Calculated results with some random noise added

Compound, System, Method, (0/1-) acceptor level above the valence band [eV]
beta-silicon carbide, complex of substitutional boron on the silicon site and substitutional boron on the silicon site (BSi–BSi), approximate HSE06 hybrid DFT, 1.32